amorphous Si47La46Ti7 oxide
functional: an ML model of a learned potential
dens.: 4.44 g/cm³

Al0.51Si0.44La0.05O1.209N0.341 glass
functional: an ML model of a learned potential
dens.: 3.01 g/cm³

amorphous Al59Si27Y14 oxynitride with 25% N
functional: an ML model of a learned potential
dens.: 3.27 g/cm³

Ge22Se78 glass
functional: an ML model of a learned potential
dens.: 3.93 g/cm³

Sb28As18S54 glass
functional: an ML model of a learned potential
dens.: 3.83 g/cm³

48.9SiO2-42.4TiO2-8.7Y2O3 glass (mol%)
functional: an ML model of a learned potential
dens.: 3.39 g/cm³

Ge0.85Ti0.15O1.357N0.429 glass
functional: an ML model of a learned potential
dens.: 3.75 g/cm³

92SiO2-8SrO glass (mol%)
functional: an ML model of a learned potential
dens.: 2.38 g/cm³

amorphous Si44Ti33Ta23 oxynitride with 23% N
functional: an ML model of a learned potential
dens.: 4.28 g/cm³

30.7Sc2O3-53.6SiO2-15.7SrO glass (mol%)
functional: an ML model of a learned potential
dens.: 3.29 g/cm³

amorphous Ge14Sb11Te75
functional: an ML model of a learned potential
dens.: 5.66 g/cm³

Ti0.42Ta0.34Si0.24O1.224N0.631 glass
functional: an ML model of a learned potential
dens.: 5.29 g/cm³